Surrogate-model predictions

Crystal & Functional & Remark & Work of separation W$_{sep}$ [J m⁻²] \\
\hline
I4/mmm NbGa3(101) on Pm-3m ZrRu(100) & ML-estimated r2SCAN+rVV10 & - & 4.1 \\
hexagonal Sc$_{5}$Ge$_{3}$(0001) deposited on tetragonal Bi$_{2}$O$_{2}$Te(101) & ML-estimated r2SCAN+rVV10 & this method failed a lab check: work of separation & 2.8 \\
4H SiC(0001)B deposited on rhombohedral MoS$_{2}$(0001) & ML-estimated r2SCAN+rVV10 & - & 0.6 \\
C15 ScNi$_{2}$(100) deposited on cubic LaH$_{2}$(111) & ML-estimated r2SCAN+rVV10 & - & 2.1 \\
rhombohedral Ga$_{2}$O$_{3}$(10$\bar{1}$1) deposited on cubic CaO(100) & ML-estimated r2SCAN+rVV10 & - & 1.2 \\
hexagonal WB$_{2}$(0001) deposited on TiO$_{2}$(101) [P4$_{2}$/mnm] & ML-estimated r2SCAN+rVV10 & this method failed a lab check: work of separation & 2.8 \\
tetragonal V$_{5}$Si$_{3}$(110) deposited on tetragonal Mo$_{5}$Si$_{3}$(100) & ML-estimated r2SCAN+rVV10 & - & 4.9 \\
tetragonal Cr$_{5}$B$_{3}$(112) deposited on orthorhombic Ru$_{2}$Si(100) & ML-estimated r2SCAN+rVV10 & - & 5.6 \\